ML estimates for possibly hypothetical materials (not calculations):

Within ML-DFT-r2SCAN, orthorhombic Sc$_3$BSe$_6$ in Cmc2$_1$ is found to have a modulus of elasticity in shear of 30.4 GPa.
Within ML-DFT-r2SCAN, tetragonal SrSc$_2$O$_4$ in I$\bar{4}$2d is found to have a modulus of elasticity in shear of 38.3 GPa.